Machine-learning estimates, not calculations

According to surrogate HSE06, P on In's site next to a vacancy of O in bixbyite In2O3 has a complex binding energy with E_F at mid-gap of -0.2 eV.

According to surrogate HSE06, S on C's site next to interstitial Mn in 4H-SiC (remark: shallow levels aren't counted) has a transition level above valence band (+1/0) of 2.79 eV.